Formula & Method & Density ρ [g/cm^3] \\
\hline
amorphous Ge18S82 & an ML model of a learned potential & 2.2 \\
amorphous Ga–Ta–Ge–Se (24 at.% Ga, 19 at.% Ta, 17 at.% Ge and 40 at.% Se) & an ML model of a learned potential & 5.4 \\
amorphous Y38Si33Ta29 oxynitride with 34% N & an ML model of a learned potential & 5.6 \\
amorphous Te78La17Ho5 oxide & an ML model of a learned potential & 5.0 \\
amorphous Al-Y-Mg-O-N (cation ratio Al:Y:Mg = 58:31:11, N/(N+O) = 0.05) & an ML model of a learned potential & 3.8 \\
amorphous Si–Sb–Te–S (6 at.% Si, 34 at.% Sb, 39 at.% Te and 21 at.% S) & an ML model of a learned potential & 5.1 \\
amorphous YAlSiTiO$_x$ (Y:Al:Si:Ti = 35:35:24:6) & an ML model of a learned potential & 3.7 \\
amorphous Si-Y-O-N (cation ratio Si:Y = 92:8, N/(N+O) = 0.09) & an ML model of a learned potential & 2.5 \\
amorphous Si–As–S (7 at.% Si, 8 at.% As and 85 at.% S) & an ML model of a learned potential & 2.1 \\
amorphous LaAlSiO$_x$ (La:Al:Si = 52:29:19) & an ML model of a learned potential & 4.8 \\
amorphous As–Te–Se–S (31 at.% As, 11 at.% Te, 36 at.% Se and 22 at.% S) & an ML model of a learned potential & 4.0 \\
amorphous Si-Sr-Ti-O-N (cation ratio Si:Sr:Ti = 64:29:7, N/(N+O) = 0.34) & an ML model of a learned potential & 3.3 \\